Neural-network predictions for possibly hypothetical materials (not calculations)

AuAlGeSe4 [I-4]
functional: ML-r2SCAN+rVV10
hole mass: 0.95 m_e

MnSc2Se4 [C2/m], (110) surface
functional: ML-r2SCAN
surface energy: 0.57 J/m²

In0.6875Ga0.3125As/Si0.375Ge0.625 on In0.325Ga0.675As(110)
functional: ML-HSE06 with spin–orbit coupling
remark: this method failed a lab check
hole barrier from the first layer into the second: -0.21 eV

Ag3 P12 Pt3 Rh3 Zr4 [No. 1]
functional: ML-r2SCAN
energy of formation: -0.76 eV per atom

IrO2(110) grown on BiOI(001)
functional: ML-r2SCAN+rVV10
remark: this method failed a lab check
work of separation: 0.45 J/m²

SnSe2(0001)/Mg4Ta2O9(0001) heterointerface
functional: ML-r2SCAN+rVV10 with HSE06 band edges
valence offset (film less substrate): -0.03 eV

monolayer SnSe/Tl(0001)
functional: ML-r2SCAN+rVV10
unrelaxed work of separation: 0.54 J/m²

O6 Rh1 Te1 Zn1 [No. 163]
functional: ML-HSE06
electronic permittivity: 6.23

In0.125Ga0.875As0.8125Sb0.1875/CdMgSe (18.75% Cd) heterojunction, coherently strained to (110)-oriented InP
functional: ML-HSE06 with spin–orbit coupling
remark: this method failed a lab check
electron barrier from the first layer into the second: 0.65 eV

Cl2 Pt1 S1 [No. 11], (0 0 1)-oriented surface
functional: ML-r2SCAN+rVV10
surface energy: 0.14 J/m²

film of W(110) on rock salt-structured MgO(110)
functional: ML-r2SCAN+rVV10 with HSE06 band edges
electron barrier: 2.55 eV

Cd2TeI3 [P21/c]
functional: ML-r2SCAN
mean electron mass: 0.89 electron masses

Ag2 Fe1 Sn1 Te4 [No. 33]
functional: ML-r2SCAN+rVV10
bulk modulus: 44.4 GPa

Ag1 Pd1 Pu2 S4 [No. 12]
functional: ML-HSE06
predicted band gap: 0.00 eV

largely disordered PbTi/a-Al2O3 interface, with 7 O/nm² at the interface
functional: ML-r2SCAN
remark: a learned potential made the glass
unrelaxed work of separation: 2.67 J/m²

VZr/a-Al2O3 interface, with 7 O/nm² at the interface
functional: ML-r2SCAN
remark: a learned potential made the glass
unrelaxed work of separation: 2.41 J/m²